Estimates, from a fitted model

# ML-estimated electron effective mass [m0]; ML-estimated modulus of rigidity [GPa]; ML-estimated Debye temperature [K]; ML-estimated energy of formation [eV/atom]
hexagonal RbCdAs (P6₃/mmc): 0.056 17.9 192 -0.48
Be(GaS₂)₂: 0.46 35.8 384 -1.03
Cd0.58Ba0.87In1.1Sn0.45O4: 0.30 52 349 -2.15
GaP₀.₅₅As₀.₄₅: 0.20 51 389 -0.47
Ag₂P: 0.25 28.6 226 0.02
BeGa2Se4: 0.25 31.7 291 -0.81
Cd₂Si: 0.15 33.3 273 0.02